These calculated values have been blurred a little, so none is exact.

The predicted transition level ε(0/−2) measured from the VBM for a complex of Mg substituting for Zn and interstitial O (Mg$_{Zn}$–O$_{i}$) in GaInO$_{4}$Zn (P2/m, an ordered alloy), using approximate hybrid DFT (HSE06), is about 3.04 eV.
Using approximate hybrid DFT (HSE06), we find that the transition level ε(0/−2) measured from the VBM for Sc on Hf's site next to Sc on Hf's site in HfZrO4 (Pc, an ordered alloy) is about 1.53 eV.
Within the approximate DFT (r2SCAN) approximation, the transition level ε(−2/−3) measured from the VBM for a complex of Ti substituting for Hf and the H interstitial (Ti$_{Hf}$–H$_{i}$) in baddeleyite-type HfO$_{2}$ takes the value about 4.28 eV.
Turning to B on Si's site in α-quartz SiO2 (P3221), the approximate DFT (r2SCAN) transition level ε(+1/0) measured from the VBM amounts to -0.02 eV.
Going by approximate hybrid DFT (HSE06), the transition level ε(0/−1) measured from the VBM for O on C's site next to a vacancy of C in 4H-SiC (P63mc) should be about 3.08 eV.
